## Os (#229), dilute Mg impurity
ML-r²SCAN results
solution enthalpy referenced to the pure solute element: 0.7 eV

## Hf2Ni4ZnGe3 (#115)
ML-r²SCAN results
predicted band gap E_g: 0.0 eV

## CuHgPCl (I4/mmm)
ML-r²SCAN+rVV10 results
ΔE_f: -0.3 eV per atom

## Ni(100)/1L phosphorene junction
ML-r²SCAN+rVV10 with HSE06 band edges results
remark: this method failed a lab check
electron Schottky barrier: 0.5 eV